Approximate values: calculated results with some random noise added.

Checked the approximate r2SCAN meta-GGA lowest energy found relative to the nearest pair (charge +1, 3.56 Å apart) for the yttrium-chlorine pair (YAl–ClO) in alpha-alumina and got about 0.43 eV.
Method: approximate r2SCAN meta-GGA; property: lowest energy found relative to the nearest pair (charge +1, 3.61 Å apart); structure: the complex formed by vanadium on the silicon site and a silicon-on-carbon antisite in 4H-silicon carbide; value: about 1.2 eV.
In this work, the lowest energy found relative to the nearest pair (charge +1, 4.16 Å apart) for the yttrium-fluorine pair (YAl–FO) in α-alumina (No. 167) at the approximate r2SCAN meta-GGA level is about -0.14 eV.
The entry for Al on Zr's site next to N on O's site in monoclinic ZrO2 (P21/c) records the approximate r2SCAN meta-GGA lowest energy found relative to the nearest pair (charge -2, 4.47 Å apart) as about -0.38 eV.
Using approximate r2SCAN meta-GGA, we find that the lowest energy found relative to the nearest pair (charge -2, 4.54 Å apart) for the nitrogen-lanthanum pair (NO–LaHf) in ordered Hf<sub>0.5</sub>Zr<sub>0.5</sub>O<sub>2</sub> (No. 7, atomically ordered alloy) is about 0.11 eV.
The approximate r2SCAN meta-GGA data give the lowest energy found relative to the nearest pair (charge -3, 4.94 Å apart) for the strontium-nitrogen pair (SrZr–NO) in monoclinic zirconia as -0.4 eV.
